# Output of a DFT surrogate for materials that may not exist (not first-principles results)

When a (010) slab of C₄H₁₀Cl₂GaN (P2₁/c, No. 14) is calculated with ML-r²SCAN+rVV10, the surface energy γ is 0.1 J/m2.

When interstitial hydrogen in CaO (Fm3̄m, No. 225) is calculated with an ML model of the study of a defect (r²SCAN, against HSE06's band edges) (remark: further charges may be stable), the defect formation energy for a midgap Fermi level, minimized over the allowed atomic chemical potentials is 1.7 eV.